Estimates, from a fitted model

Table. ML-estimated Debye characteristic temperature [K].
ErIn5Co: 250
K3In2I9 (potassium indium iodide): 106
Dy2Ge2NiRh4: 315
BaPt2Ge2 (barium platinum germanide): 206
RbCuZrO3: 316
Nb4GaSi3: 505
Ru4GaGe3 (ruthenium gallium germanide): 375
La6Er5MgSb18: 217
Ni-Sn compound Ni2Sn: 309
V-Ti-Zr compound VTiZr: 233
Ce-Re compound CeRe2 (P63/mmc, No. 194): 187
W-Ba compound WBa: 131
Si1.9Mo5P1.1: 443
Rh3Si2Tb: 442
DyFeOP: 370
NbFeP (niobium iron phosphide): 556
SrPGe: 301
Y-Ga compound YGa3: 278
As2Co6Eu3P6Tm2: 312
SrRuSi3: 377
Co0.4CuAg0.6Ge (cobalt copper silver germanide) (P63/mmc, No. 194): 295
Ba2MnSe4 (C2/m): 184
W-V-Mo compound WV2Mo: 360
GaRh5Sc2Si2: 403
Rh1.08Sb0.2Ge0.8: 328
Al-Nb-Ti-Zr compound Al0.972Nb0.108Ti0.69Zr0.23: 486
CdRuO3 (cadmium ruthenium oxide): 413
NbC12 (niobium carbide) (Fm-3m, No. 225): 953
Pt-Ir compound Pt0.3Ir0.7: 363
Co0.0255Ni0.8245V2Se4: 271
Ge12I4La: 206
Ni-Cr-Zn compound Ni6Cr6Zn: 453